Task: estimate the ML-HSE06 result for a substitutional Nd impurity at the Cd site in CdMg3Te4 (space group P-43m) (remark: further charges may be stable; 4f levels left out).
Answer: trap level E_t − E_v (1+/0) 2.58 eV